Neural-network predictions for possibly hypothetical materials

Task: estimate the ML-r²SCAN with HSE06's shift result for a-Si0.59Al0.26La0.15OxNy (N/(N+O) = 0.13) (remark: a learned potential made the glass; this method failed a lab check).
Answer: estimated Tauc gap 5.8 eV

Task: estimate the ML-r²SCAN with HSE06's shift result for amorphous Si68Ba19Al13 oxide (remark: a learned potential made the glass; this method failed a lab check).
Answer: estimated Tauc gap 6.5 eV